These notes report only estimates from a machine-learned model of what the named methods would give, not calculations or measurements. Some random noise has been added.

With the surrogate r2SCAN functional, the segregation energy (energy change on moving the dopant from inside the semiconductor to its most stable interface site) for the B_i defect at the boundary between Ge(001) and a film of ZrGe2 (remark: an idealized interface) works out to -2.9 eV.
System: C substituting for Si sitting between the YGe film and the Si(001) surface (remark: an idealized interface); functional: surrogate r2SCAN; solute segregation energy (energy with the dopant at its preferred interface site less that with it in the semiconductor): -0.2 eV.
The surrogate r2SCAN prediction for the segregation energy (energy change on moving the dopant from inside the semiconductor to its most stable interface site) of an interstitial N atom sitting between the Lu5Si3 film and the Ge(001) surface (remark: an idealized interface) is -3.4 eV.
Based on surrogate r2SCAN, the interface segregation energy (referenced to the dopant inside the semiconductor, negative if the best interface site attracts it) for Bi substituting for Si placed at the NbS (relaxed from COD 1539266)-on-Si(001) interface (remark: an idealized interface) is estimated at -1.5 eV.
Within the surrogate r2SCAN approximation, the segregation energy per dopant atom for the Ni3Ge (Cu3Au type)/Ge(110) interface with a single Pt interstitial (remark: an idealized interface) takes the value -2.4 eV.
At the surrogate r2SCAN level, the solute segregation energy (energy with the dopant at its preferred interface site less that with it in the semiconductor) for interstitial Hf at the interface between RhSn and Si(111) (remark: an idealized interface) is about -2.77 eV.
[surrogate r2SCAN] The dopant segregation energy for vanadium at an interstitial site at the interface of YGa2 on Si(111) (remark: an idealized interface) is -0.7 eV.
Modelling substitutional Bi at the Mg/Si(111) interface (remark: an idealized interface) with surrogate r2SCAN, one finds that the best-site segregation energy (interface minus semiconductor interior) is -1.08 eV.
With surrogate r2SCAN, the interfacial dopant segregation energy for Al at an interstitial site at the plane of contact between amorphous Nb2O5 and Si(001) (remark: an idealized interface; a learned potential made the glass) is about -3.19 eV.
Applied to an interstitial Mn atom sitting between the YGe film and the Si(111) surface (remark: an idealized interface), surrogate r2SCAN gives the interface segregation energy (lowest-energy interface site minus semiconductor bulk site) as -1.58 eV.
For interstitial W placed at the Pd3Pb-on-SiGe(001) interface (remark: an idealized interface), the interface segregation energy at the surrogate r2SCAN level of theory is about -1.74 eV.
With exchange and correlation described by surrogate r2SCAN, the interface segregation energy (referenced to the dopant inside the semiconductor, negative if the best interface site attracts it) for an interface between BaGe (relaxed from COD 2311050) and Si(001) containing an extra Nb atom between lattice sites (remark: an idealized interface) is -0.71 eV.
In the case of one Sb atom in place of a host Si atom at the SiGe(110) face beneath a layer of Sb (remark: an idealized interface), the solute segregation energy (energy with the dopant at its preferred interface site less that with it in the semiconductor) from surrogate r2SCAN is about -1.1 eV.
For one Cu atom in an interstitial position at the interface between PdGe and Si(001) (remark: an idealized interface), surrogate r2SCAN gives the segregation energy per atom (most stable interface position minus a position inside the semiconductor) as -1.7 eV.
Going by surrogate r2SCAN, the energy of segregation (dopant at the optimal interface site minus dopant in the semiconductor) for Te substituting for Si located at the Si(001)/MgIn (relaxed from COD 1538230) boundary (remark: an idealized interface) should be about -1.9 eV.
